Formula & Symmetry & Case & Method & Remark & Result \\
\hline
amorphous Si17Ge17Se61S5 & - & - & ML-DFT (r2SCAN) & a learned potential made the glass & static dielectric constant 6.81 \\
Co$_{2}$PdSn$_{4}$ & R-3m & V$_{Sn}^{0}$ defect, in the tin-rich limit & ML-DFT (r2SCAN) & - & formation energy 2.02 eV \\
SrC(NO$_{3}$)$_{2}$ & R-3 & calculated at 300 K & ML-DFT (r2SCAN) & - & isotopically pure lattice thermal conductivity 1.43 W/(m K) \\
Y$_{2}$O$_{3}$ & Pnma & N$_{O}$ defect, in the growth regime where the defect forms most readily & ML-r2SCAN with HSE06 band edges & further charges may be stable & formation energy with Fermi level in mid gap 1.62 eV \\
La$_{5}$Hf$_{5}$Pd$_{12}$ & Cmmm & - & ML-DFT (r2SCAN) & - & plasma frequency 2.69 eV \\
MgB$_{6}$ & Pm-3m & (211) surface & ML-DFT (r2SCAN) & - & work function 4.59 eV \\
CoSi$_{2}$(110) [Fm-3m]/Bi$_{2}$Te$_{3}$(0001) [R-3m] & - & - & ML-r2SCAN+rVV10 with HSE06 band edges & this method failed a lab check & electron barrier -0.60 eV \\
Zr$_{2}$RuGe$_{2}$ & C2/m & - & ML-hybrid DFT (HSE06) & - & predicted band gap 0.00 eV \\
La4ScC2 & Cmcm & - & ML-DFT (r2SCAN) & - & phonon-limited resistivity at 300 K 181 μΩ cm \\
β-Al0.5In0.5GaO3/β-Al0.25In0.25Ga1.5O3 on β-Al1.25In0.25Ga0.5O3(−201) & - & - & an ML model of a dielectric-dependent hybrid with spin–orbit coupling & this method failed a lab check & electron barrier from the first layer into the second 0.04 eV \\
SnHfMg$_{5}$ & P4/mmm & (102) surface & ML-DFT (r2SCAN) & - & surface energy 0.89 J/m² \\
La$_{2}$Zn$_{3}$Ga & Cm & (010) surface & ML-DFT (r2SCAN) & - & surface energy 1.10 J/m² \\
ZrSc$_{7}$Fe$_{8}$ & Fm-3m & - & ML-DFT (r2SCAN) & - & phonon-limited resistivity at 300 K 32.0 μΩ cm \\
Zr$_{3}$Ca in contact with a-HfSiO$_{4}$ & - & - & ML-DFT (r2SCAN) & a learned potential made the glass & unrelaxed work of separation 2.49 J/m² \\
Hf$_{0.46}$Ti$_{0.43}$Si$_{0.11}$O$_{2}$ glass & - & - & ML-r2SCAN+rVV10 & a learned potential made the glass & Young's modulus 126 GPa \\
Ba$_{2}$Al$_{4}$Zn$_{3}$In$_{4}$Au$_{3}$ & P4/mmm & - & ML-DFT (r2SCAN) & - & plasma frequency 4.79 eV \\